Surrogate-model predictions

compound & symmetry & system & functional & remark & result \\
\hline
wurtzite BeO & P63mc & Cl on O's site next to interstitial Ni & ML-estimated HSE06 & shallow levels aren't counted & trap level E$_t$ − E$_v$ (+1/+2) 3.79 eV \\
AlAs & F$\bar{4}$3m, #216 & O diffusing interstitially, zinc-blende, q=0 & ML-predicted HSE06 & - & migration barrier 2.22 eV \\
wurtzite AlN & P6$_3$mc, #186 & pair made of a Ca-for-Al substitution and a Mn-for-Al substitution & estimated HSE06 & - & E$_{bind}$ (isolated defects minus complex) for neutral pair from neutral constituents 1.13 eV \\
TaN & P-6m2 & F migration by the vacancy mechanism, WC-type, on Ta's site, paired with a vacancy of Ta & ML-predicted r2SCAN & - & migration barrier 3.47 eV \\
4H-SiC & - & pair made of a H-for-C substitution and a Mg-for-Si substitution & ML-predicted HSE06 & shallow levels aren't counted & trap level E$_t$ − E$_v$ (−3/−2) 2.72 eV \\
HfSiO4 & I41/amd & Fe on Si's site next to interstitial Na & surrogate HSE06 & shallow levels aren't counted & trap depth E$_c$ − E$_t$ (−3/−2) 0.47 eV \\
zinc-blende InP & F-43m & N on P's site next to a vacancy of P & ML-predicted HSE06 & shallow levels aren't counted & trap depth E$_c$ − E$_t$ (−1/+1) 0.28 eV \\
MgO & Fm$\bar{3}$m, #225 & Ni diffusing interstitially, rock-salt, q=+1 & ML-HSE06 & - & migration barrier 0.29 eV \\